# Learned estimates of DFT results for materials that may not exist (not simulated directly)

Tl24H22CuN4O4 [P-1]
functional: ML-r2SCAN+rVV10
distance to the next conduction band of its spin: 0.23 eV

NaLa2Ce3O8 [Pca21]
functional: ML-DFT (r2SCAN)
distance to the next conduction band of its spin: 0.04 eV

BiIrS [Pca21]
functional: ML-DFT (r2SCAN)
distance to the next conduction band of its spin: 0.11 eV

Mn2ZnAlO6 [Immm]
functional: ML-DFT (r2SCAN)
distance to the next conduction band of its spin: 0.24 eV